This document contains no calculations or measurements, only machine-learned estimates of what each named method would give. Some random noise has been added.

For a system consisting of a pair of adjacent defects in hafnon, HfSiO4 comprising the Na_Hf substitutional defect and the Hf vacancy, the ML-estimated HSE06 pair dissociation energy (energy needed to split the neutral pair into isolated neutral defects) is 0.5 eV.
Evaluating the total vacancy-dopant binding energy for a cluster of two Ga and one Mg substituted next to a vacancy in Ge (remark: all defects neutral) with ML-estimated HSE06 gives 2.84 eV.
For Lu3Si5 (AlB2 type with ordered vacancies) on Ge(110) with substitutional In on the Ge site at the interface (remark: an idealized interface), we find the ML-estimated r2SCAN segregation energy per dopant atom to be -0.4 eV.
This section concerns an overlayer of Mo(110) on TaN(001) (rock salt structure) with 9.4 atoms of B per square nanometre at the buried interface (remark: not checked against measurements), whose relaxed work of separation (impurity left on the energetically preferred surface) in ML-estimated r2SCAN is 3.4 J/m².
ML-estimated HSE06 predicts the pair binding energy (energy of the isolated neutral defects minus that of the neutral pair) for Mn at an interstitial site immediately neighbouring Se at a site normally held by Ge in SiGe, ordered as zinc blende (the real alloy is random) to be 1.3 eV.
